Neural-network predictions for known or invented materials.

formula; space group; system; method; remark; result
FePtAu2; P4mm; (001) surface; ML-DFT (r2SCAN); -; E_vac − EF 4.94 eV
Sb4TeSe5; P21/c; -; ML-r2SCAN+rVV10; -; estimated VBM–CBM gap 0.82 eV
amorphous Al0.83Hf0.17O1.585; -; -; ML-r2SCAN+rVV10; a learned potential made the glass; density (d) 4.59 g/cc
V5Ga3Cu4NiTe8Se8; P-4; (001) facet; ML-DFT (r2SCAN); -; E_vac − EF 5.12 eV